ML-r2SCANh predicts that WMo₂Se₆ (P3m1) has a static dielectric constant of 11.6.
ML-r²SCAN gives Rb₂ZrVTe₅ (021) (Cm) an E_surf of 0.18 J/m².
ML-r²SCAN predicts that Sr₂MgAg₃In₄ (P4̄m2) has an estimated energy gap of 0.00 eV.
ML-r2SCAN+U and HSE06 predicts that Cu₂FeAsO₆ (P1) has a static dielectric constant of 15.8.
ML-r2SCAN+rVV10 gives amorphous Ga49Sn29Zn22 oxide (remark: a learned potential made the glass) an E-modulus of 118 GPa.
ML-r2SCAN+rVV10 gives Ag₂InAsS₄ (P1) an effective mass of electrons of 0.61 m0.
ML-r2SCAN+rVV10 gives amorphous 80.5TiO₂-14.9P₂O₅-4.6MgO (mol%) (remark: a learned potential made the glass) an E-modulus of 90 GPa.
ML-r2SCAN+D3 predicts that a-Ge₁₀Si₃Sb₂₁Se₆₆ (remark: a learned potential made the glass) has a formation energy per atom of -0.19 eV atom⁻¹.